Neither calculated nor measured, every value below is a machine-learned model's estimate of what the named method would find. Some random noise has been added.

The ML-HSE06 functional places the defect binding energy (pair and separate parts all uncharged, positive means bound) for vanadium at an interstitial site paired with Na at a site normally held by Ge at nearest-neighbour distance in SiGe at about 2.8 eV.
For the nearest-neighbour configuration of the B_Si substitutional defect and Nb substituting for Ge in SiGe, ordered as zinc blende (the real alloy is random), ML-HSE06 gives the binding energy (energy released when two neutral defects form a neutral pair) as 1.4 eV.
Our ML-HSE06 estimate of the neutral-pair binding energy for substitutional Co next to a single Ca atom replacing Ge in germanium is about 1.1 eV.
Question: For the nearest-neighbour configuration of one P atom in place of a host Si atom and one Zr atom in an interstitial position in SiGe, ordered as zinc blende (the real alloy is random), what is the pair binding energy (energy of the isolated neutral defects minus that of the neutral pair) in ML-HSE06? Answer: 0.5 eV.
Q: What is the ML-HSE06 neutral binding energy (referenced to the two isolated neutral defects, positive if pairing is favoured) for a substitutional Sr atom as a nearest neighbour of the Mn_i defect in Si? A: 2.3 eV.
When the O_i defect directly beside the Zr-on-Si substitution in Si is treated with ML-HSE06, the neutral-pair binding energy (positive when the pair is more stable than its separate neutral parts) is 1.3 eV.
Applied to a vacant site bordered by one S and one P in substitutional positions in germanium (remark: all defects neutral), ML-HSE06 gives the cumulative binding energy as 3.9 eV.
If you need the neutral-state binding energy for substitutional N in the first coordination shell of an extra Ta atom between lattice sites in silicon, ML-HSE06 gives 2.3 eV.
The ML-HSE06 functional places the binding energy of the added interstitial for H at an interstitial site held at a complex of one vacancy and three Sb on adjoining lattice sites in germanium (remark: all defects neutral) at 2.2 eV.
The ML-HSE06 data give the defect-pair binding energy (all species neutral, positive for attraction) for Ge at a site normally held by Si in the first coordination shell of substitutional Sb in silicon as 0.18 eV.
Density functional theory with ML-HSE06 puts the association energy (energy released on pairing, with all species neutral) for germanium with substitutional Ru on the Ge site sitting right next to the Mo interstitial at 1.5 eV.
For a single Sb2V defect in Si (Fd-3m) with a single C interstitial attached (remark: all defects neutral), the ML-HSE06 interstitial-to-cluster binding energy is 4.1 eV.
Within the ML-HSE06 approximation, the interstitial trapping energy (energy before capture minus energy after, neutral charge states throughout) for Si containing an interstitial Al atom attached to the SeV complex takes the value 5.2 eV.
